# Output of a DFT surrogate for materials that may not exist (not first-principles results)

monoclinic Li₃Mg₂Be₂Al₃Te₁₀ (P2₁, No. 4)
functional: ML-DD-r²SCANH
excess of the least direct gap over the band gap by DD-r2SCANH: 0.050 eV

tetragonal ordered Sr₀.₅Ca₀.₅S (P4/mmm, No. 123)
functional: ML-DD-r²SCANH with spin-orbit coupling
excess of the least direct gap over the band gap by DD-r2SCANH: 0.019 eV